{"compound": "a-B₈Co₈₄Ti₈", "method": "ML-r²SCAN", "remark": "a learned potential made the glass", "density [g/cm3]": 8.29}
{"compound": "InTlPtAlBa", "space_group": "P4/nmm", "system": "(100) face", "method": "ML-r²SCAN", "E_surf [J/m²]": 0.68}
{"compound": "ZrAl3", "space_group": "Pm-3m", "system": "Al migration by the interstitial mechanism, path: the easiest", "method": "ML-r2SCAN on a learned potential's paths", "diffusion barrier [eV]": 0.34}
{"compound": "Rh₂Sn on a ZnO(0001) substrate", "method": "ML-r2SCAN with HSE06 band edges", "remark": "this method failed a lab check", "electron injection barrier [eV]": -0.04}
{"compound": "Zr₃Cu₄Si₂ on a diamond(110) substrate", "method": "ML-r2SCAN with HSE06 band edges", "remark": "this method failed a lab check", "electron injection barrier [eV]": 4.28}
{"compound": "amorphous As65La26Ti9 oxide", "method": "an ML model of a learned potential", "density [g/cm3]": 4.46}
{"compound": "Cs₂SiO₄H₂", "space_group": "P-1", "system": "interstitial O (Oᵢ)", "method": "ML-r2SCAN with HSE06 band edges", "remark": "further charges may be stable", "(+1/0) donor level above the valence band [eV]": 1.12}
{"compound": "V2Hg2C", "space_group": "P-3m1", "method": "ML-r²SCAN", "bulk elastic modulus [GPa]": 124}
{"compound": "non-crystalline Ge₆Sb₆Te₈₈", "method": "ML-r2SCAN+D3", "remark": "a learned potential made the glass", "predicted bandgap without tail states [eV]": 0.85}
{"compound": "KBr(110)/hexagonal MoTe₂(0001) interface", "method": "ML-r2SCAN+rVV10 with HSE06 band edges", "valence band offset E_v(KBr) − E_v(MoTe₂) [eV]": -1.69}
{"compound": "AuMg₄Ca", "space_group": "Fd-3m", "system": "neutral Mg vacancy (V_Mg), under magnesium-rich conditions", "method": "ML-r²SCAN", "E_form [eV]": 0.91}
{"compound": "junction between Al₀.₇₅In₀.₂₅As and Mg₀.₆₂₅Hg₀.₃₇₅S, strained to Si₀.₅Ge₀.₅ (001)", "method": "ML-HSE06 + SOC", "remark": "this method failed a lab check", "conduction band offset E_c(Hg₀.₃₇₅Mg₀.₆₂₅S) − E_c(In₀.₂₅Al₀.₇₅As) [eV]": -0.69}